Estimates from a network trained on simulations for known or invented materials (not first-principles results).

Calculations on Pt$_2$MgSrO$_6$ (001) (Pnma, #62) with ML-r2SCAN meta-GGA yield an ionization potential (IP) of 4.9 eV.

With an ML model of a learned potential, we obtain for non-crystalline Sb$_{0.11}$Se$_{0.89}$ a density of 4.4 g/cc.

Calculations on a neutral missing O atom (v$_{\mathrm{O}}$) in Y$_3$NdO$_6$ (Ia$\bar{3}$, #206) (O-rich) with ML-r2SCAN meta-GGA yield a formation energy of 6.9 eV.

With ML-r2SCAN with HSE06's shift, we obtain for non-crystalline Ta$_{0.4}$Hf$_{0.37}$Ti$_{0.16}$Zr$_{0.07}$O$_{2.2}$ (remark: a learned potential made the glass; this method failed a lab check) a predicted Tauc gap energy E$_T$ of 4.5 eV.

Calculations on a CaMgC$_2$O$_6$(10$\bar{1}$1) [R$\bar{3}$]/Zn$_2$PN$_3$(100) [Cmc2$_1$] junction with ML-r2SCAN+rVV10 with HSE06 band edges yield a VBM of CaMgC$_2$O$_6$ relative to Zn$_2$PN$_3$ of -2.4 eV.

With ML-r2SCAN+rVV10, we obtain for a Ce(111)/N-terminated Ta$_2$N(11$\bar{2}$1) stack (remark: this method failed a lab check) a work of separation of 3.1 J/m^2.

With ML-r2SCAN+rVV10, we obtain for Y$_2$Sb (I4/mmm, #139) an unscreened plasma frequency of 2.9 eV.

Calculations on SnGa$_2$In$_8$ (C2/m, #12) with ML-r2SCAN meta-GGA yield a shear elastic modulus of 7 GPa.

With ML-r2SCAN meta-GGA, we obtain for NdP$_5$ (100) (P2$_1$/m, #11) (remark: 4f levels left out) an ionization potential (IP) of 4.1 eV.

With ML-r2SCAN meta-GGA, we obtain for GeBi$_2$B$_{14}$O$_{26}$ (Imm2, #44) a K$_0$ of 84 GPa.

With ML-HSE06 hybrid DFT, we obtain for non-crystalline La$_{0.57}$Si$_{0.41}$Ti$_{0.02}$O$_{1.715}$ (remark: a learned potential made the glass) a predicted E$_g$ including tail states of 5.5 eV.

With ML-r2SCAN+rVV10, we obtain for Cs2LuTe2S (P31) a m$_e$* of 1.0 m₀.

With ML-r2SCAN meta-GGA, we obtain for a-ZrO$_2$ with an AgFe overlayer, with 2 O/nm² at the interface (remark: a learned potential made the glass; this method failed a lab check) an effective work function of 4.4 eV.

With ML-r2SCAN+rVV10, we obtain for La$_2$O$_3$(0001) [P$\bar{3}$m1]/Bi$_2$O$_2$Se(103) [I4/mmm] (remark: this method failed a lab check) a work of separation of 0.9 J/m^2.

With ML-r2SCAN+U+rVV10 and PBEsol+U, we obtain for CoF$_2$·2H$_2$O (C2/m, #12) a low-frequency dielectric constant of 5.8.

Calculations on a missing F atom (v$_{\mathrm{F}}$) in ScHgCsF$_6$ (C2/c, #15) with ML-r2SCAN with HSE06 band edges (remark: further charges may be stable) yield a transition level ε(+/0) measured from the VBM of 3.8 eV.

With ML-HSE06 hybrid DFT, we obtain for SnZnNa$_2$Se$_4$ (Pc, #7) a predicted energy band gap of 2.5 eV.

Calculations on TaGdO$_4$ (100) (C2/m, #12) (from the bulk band edges) with ML-r2SCAN meta-GGA yield an ionization potential (IP) of 7.4 eV.

Calculations on TiRh$_3$Pr (P4/nmm, #129) with ML-r2SCAN meta-GGA yield an enthalpy of formation of -0.8 eV/atom.

Calculations on a dilute Pd impurity in Hf (P6$_3$/mmc, #194) with ML-r2SCAN meta-GGA yield a solution energy E$_{sol}$ (elemental solute reference) of -0.3 eV.

Calculations on Sn$_3$Mn$_4$Li$_3$S$_2$O$_{20}$ (P312, #149) with ML-r2SCAN+U yield a predicted energy band gap of 1.7 eV.

With ML-r2SCAN+rVV10 with HSE06 band edges, we obtain for the Sn(100)/1L SnSe$_2$ junction (remark: this method failed a lab check) a Φ$_{Bn}$ of 0.1 eV.

With ML-r2SCAN with HSE06's shift, we obtain for non-crystalline Ge$_{0.11}$As$_{0.46}$Te$_{0.43}$ (remark: a learned potential made the glass; this method failed a lab check) a predicted Tauc gap energy E$_T$ of 0.7 eV.

Calculations on SnNiLuLi (Pca2$_1$, #29) with ML-r2SCAN meta-GGA yield an enthalpy of formation of -0.5 eV/atom.